{"formula": "tetragonal Zr3FeRu4", "sg": "P4/mmm", "xc": "ML-DFT-r2SCAN", "lowest plasma frequency ωp [eV]": 3.93}
{"formula": "monoclinic Nb2PdSe7", "sg": "C2/m", "xc": "ML-r2SCAN+rVV10", "lowest plasma frequency ωp [eV]": 0.41}
{"formula": "hexagonal MoCr47C48", "sg": "P-62m", "xc": "ML-DFT-r2SCAN", "lowest plasma frequency ωp [eV]": 1.68}
{"formula": "Sr5AgBi4", "sg": "P4/mmm", "xc": "ML-DFT-r2SCAN", "lowest plasma frequency ωp [eV]": 1.41}